Properties predicted by machine learning for possibly hypothetical materials:

amorphous Lu78Hf22 oxide by ML-r²SCAN with HSE06's shift (remark: a learned potential made the glass; this method failed a lab check) => estimated optical band gap Eg from the Tauc plot 5.2 eV
Ba2Pt2Si in C2/c, no. 15, V(Ba) (q = 0), at the Ba-rich extreme by ML-r²SCAN => formation energy 1.6 eV
Lu/a-HfSiO4, with 2 O/nm² at the interface by ML-r²SCAN (remark: a learned potential made the glass; this method failed a lab check) => metal gate effective work function 3.7 eV
La6CoGe2S14 in P3, no. 143, Ge vacancy migration, ion charge: 1, path: the easiest by ML-r²SCAN on a learned potential's paths => migration energy ΔEm 1.6 eV
Pnnm CuSe2(010) on an I-42d SiO2(110) substrate by ML-r²SCAN+rVV10 with HSE06 band edges (remark: this method failed a lab check) => electron Schottky barrier 3.7 eV
gold in ruthenium at 600 K by ML-r²SCAN => GB segregation free energy -0.7 eV
LiScS2 in Pna21 by ML-QSGW => estimated electronic band gap 4.9 eV
HgZn4Se5 in I-4, no. 82, temperature: 300 by ML-r²SCAN => mean κ_lat at 300 K with no phonon–isotope scattering (r2SCAN phonon BTE) 3.2 W/m-K
La3VO7 in C222_1, no. 20, (011) surface plane by ML-r²SCAN => ionization potential 5.8 eV
PbAl2O4 in Pna2_1, no. 33, Al vacancy migration, ion charge: 2, path: the easiest by ML-r²SCAN on a learned potential's paths => migration energy ΔEm 1.9 eV
HfZr2N3 in Immm, (110) surface by ML-r²SCAN => surface energy γ 1.8 J/m2
HoFeGe2 in Immm, (105) surface by ML-r²SCAN => surface energy γ 1.2 J/m2